Properties predicted by machine learning for known or invented materials (not first-principles results).

| Formula | Method | Remark | Work of separation [J/m²] |
|---|---|---|---|
| α-Al(110) on orthorhombic perovskite YScO3(110) | ML-r²SCAN+rVV10 | this method failed a lab check | 1.58 |
| R-3m NaInSe2(10-14) on I-42d CuGaS2(110), fit 2 | ML-r²SCAN+rVV10 | this method failed a lab check | 0.55 |
| α-Al(110) on D019 Ti3Al(0001) | ML-r²SCAN+rVV10 | this method failed a lab check | 3.33 |
| rhombohedral MgCN2(01-12) on rhombohedral MgTiO3(0001) | ML-r²SCAN+rVV10 | this method failed a lab check | 0.82 |
| L12 VRh3(100) on t-HfO2(001) | ML-r²SCAN+rVV10 | this method failed a lab check | 2.67 |
| orthorhombic YSi(111) on tetragonal GeO2(100) | ML-r²SCAN+rVV10 | this method failed a lab check | 2.15 |
| tetragonal Mo2N(101) on orthorhombic AlGaN2(010) [wurtzite (10-10)] | ML-r²SCAN+rVV10 | this method failed a lab check | 3.29 |
| hexagonal LaCu2(0001) on cubic Ir(110) | ML-r²SCAN+rVV10 | this method failed a lab check | 4.48 |
| fluorite-type DyH2(111) on orthorhombic NiSi(111) | ML-r²SCAN+rVV10 | this method failed a lab check | 2.54 |
| Pm-3n Nb3Te(100) on Fd-3m MgCu2(100) | ML-r²SCAN+rVV10 | this method failed a lab check | 3.04 |
| monoclinic ZrTe3(10-1) on trigonal HfSe2(0001) | ML-r²SCAN+rVV10 | this method failed a lab check | 0.26 |
| tetragonal Ti5Se4(100) on cubic SrO(100), fit 2 | ML-r²SCAN+rVV10 | this method failed a lab check | 0.45 |
| β-BiF3(010) on CsCl-type TiRe(100) | ML-r²SCAN+rVV10 | this method failed a lab check | 2.21 |
| Pnma CaH2(100) on Pm-3m LaAlO3(110) | ML-r²SCAN+rVV10 | this method failed a lab check | 1.76 |
| cubic TiN(100) on tetragonal Sn(100) | ML-r²SCAN+rVV10 | this method failed a lab check | 0.96 |
| cubic YIr2(110) on scheelite-type CaZnF4(001) | ML-r²SCAN+rVV10 | this method failed a lab check | 1.84 |